1. barium tetraborate (Pmn2_1, #31): ML-r2SCAN phonon free energy at 1000 K -63 meV atom⁻¹
2. SnBa2GeS6 (Amm2, #38): ML-r2SCAN+rVV10 phonon free energy at 1000 K -399 meV atom⁻¹
3. Eu2CN2Br2 (C2/m, #12): ML-r2SCAN phonon free energy at 1000 K -348 meV atom⁻¹
4. SrFe6GeO12 (P2/m): ML-r2SCAN+U phonon free energy at 1000 K -203 meV atom⁻¹
5. PdSn4GaY2La (P3m1, #156): ML-r2SCAN phonon free energy at 1000 K -487 meV atom⁻¹
6. Sr2NBr (R-3m): ML-r2SCAN phonon free energy at 1000 K -410 meV atom⁻¹
7. Hg2Ga8TeAs8Se (R3m, #160): ML-r2SCAN+rVV10 phonon free energy at 1000 K -427 meV atom⁻¹
8. intermetallic SnAg64 (P-43m, #215): ML-r2SCAN phonon free energy at 1000 K -518 meV atom⁻¹
9. HgZnS2 (Pna21): ML-r2SCAN phonon free energy at 1000 K -424 meV atom⁻¹
10. RhGaO3 (R-3): ML-r2SCAN phonon free energy at 1000 K -175 meV atom⁻¹
11. Gd7LuO12 (I212121): ML-r2SCAN phonon free energy at 1000 K -268 meV atom⁻¹
12. Ag3Bi3MnSe8 (R-3m): ML-r2SCAN+rVV10 phonon free energy at 1000 K -527 meV atom⁻¹